We used a machine-learned model to estimate what the named method would give for every value below; these are not calculations or measurements. Some random noise has been added.

Property: pairing energy for neutral pair from neutral constituents (energy cost of separating the pair); system: Fᵢ-Al_Si in zinc-blende SiGe (alloy in an ordered configuration); estimated HSE06 hybrid DFT value: 0.9 eV.
For the $\mathrm{Cd_{Si}}$–$\mathrm{F_{i}}$ center in zinc-blende SiGe (#216, an ordered alloy), the pairing energy for neutral defects (> 0 is attractive) expected from estimated HSE06 hybrid DFT is 0.6 eV.
For an extra oxygen atom between lattice sites bound to the dopant-decorated vacancy N4V in diamond-cubic Ge (Fd-3m, no. 227), the estimated HSE06 hybrid DFT attachment energy (one extra neutral interstitial joining a neutral cluster, positive if bound) is 1.9 eV.
Estimated binding energy (positive if they attract) (between neutral defects) for a vacancy of Si next to interstitial Sc in diamond cubic Si (Fd-3m) (estimated HSE06 hybrid DFT): about 3.05 eV.
Estimated HSE06 hybrid DFT predicts the Eb (> 0 is attractive) for neutral defects for the indium–cadmium complex (In_{Ge}–Cd_{Ge}) in zincblende GeSi (compositionally ordered alloy) to be 0.73 eV.
The estimated HSE06 hybrid DFT prediction for the total binding energy of a vacancy decorated with one Se and three B on adjacent substitutional sites in diamond cubic Si (remark: all defects neutral) is 4.8 eV.
The short answer is that the estimated HSE06 hybrid DFT binding energy (positive if they attract) (between neutral defects) for niobium substituting for silicon complexed with vanadium substituting for germanium in zinc blende Si0.5Ge0.5 (No. 216, chemically ordered alloy) is about 1.31 eV.
Q: What is the estimated HSE06 hybrid DFT pair binding energy (neutral defects, positive means attraction) for a vacancy of Ge next to interstitial vanadium in zinc-blende SiGe (F-43m, an ordered alloy)? A: 2.8 eV.
According to estimated HSE06 hybrid DFT, the association energy (neutral pair from neutral constituents, positive means attraction) for a N–C defect pair (N_{Ge}–C_{Ge}) in zinc-blende Si0.5Ge0.5 (atomically ordered alloy) equals 0.5 eV.
Density functional theory with estimated HSE06 hybrid DFT puts the interstitial trapping energy (energy before capture minus energy after, neutral charge states throughout) for diamond-cubic Ge (Fd-3m) containing an extra iron atom between lattice sites attached to a vacant site bordered by four Te in substitutional positions at about 1.86 eV.
At the estimated HSE06 hybrid DFT level, the trap binding energy (last interstitial only, all species neutral, positive if trapped) for a single titanium interstitial attached to a dopant-vacancy complex of composition S2V in Ge is about 3.2 eV.
